Learned estimates of DFT results (not simulated directly)

When Li₆Ge₂O₇ (P4̄2₁m, No. 113) is calculated with ML-r²SCAN, the static relative permittivity is 7.2.
When the (011̄1) facet of AcHf₂N₃ (P3̄m1, No. 164) is calculated with ML-r²SCAN, the work function Φ is 2.28 eV.